Machine-learning estimates, not calculations

formula & functional & remark & work of separation W$_{sep}$ [J m⁻²] \\
\hline
LaGa$_2$(0001) (P6/mmm)/HfO$_2$(111) (Fm$\bar{3}$m) & ML-estimated r²SCAN+rVV10 & this method failed a lab check: work of separation & 1.4 \\
Pm-3m TiTc(111) on P63mc CdS(0001)B & ML-estimated r²SCAN+rVV10 & this method failed a lab check: work of separation & 3.26 \\
Co(111) (Fm$\bar{3}$m)/BaNbO$_3$(111) (Pm$\bar{3}$m) & ML-estimated r²SCAN+rVV10 & - & 3.15 \\
Bi(01$\bar{1}$2) (R$\bar{3}$m)/NdPO$_4$(010) (P2$_1$/c) & ML-estimated r²SCAN+rVV10 & this method failed a lab check: work of separation & 0.24 \\
SrRuO$_3$(010) (Pnma)/Ac(100) (Fm$\bar{3}$m) & ML-estimated r²SCAN+rVV10 & - & 4.99 \\
P4/nmm CuMnAs(001) on Fdd2 Sr3As4(110) & ML-estimated r²SCAN+rVV10 & this method failed a lab check: work of separation & 1.63 \\
Pm-3m LiTl(110) on Fm-3m InTe(100) & ML-estimated r²SCAN+rVV10 & - & 0.79 \\
CuAu(101) on SrF2(110) (fluorite structure) & ML-estimated r²SCAN+rVV10 & this method failed a lab check: a work of adhesion's change between two substrates & 0.46 \\
Pd(111) on a Nb-ended 211 MAX-type Nb$_2$AlC(0001) substrate & ML-estimated r²SCAN+rVV10 & this method has passed no lab check, and failed one on pairs that react & 5.46 \\
YbHg(111) (Pm$\bar{3}$m)/YCo$_5$(11$\bar{2}$1) (P6/mmm) & ML-estimated r²SCAN+rVV10 & - & 2.67 \\
CoSi$_2$(110) (Fm$\bar{3}$m)/Na$_2$PtO$_2$(011) (Immm) & ML-estimated r²SCAN+rVV10 & this method failed a lab check: work of separation & 0.8 \\
Li$_2$CeP$_2$(0001) (P$\bar{3}$m1)/KPrO$_2$(0001) (R$\bar{3}$m) & ML-estimated r²SCAN+rVV10 & - & 0.48 \\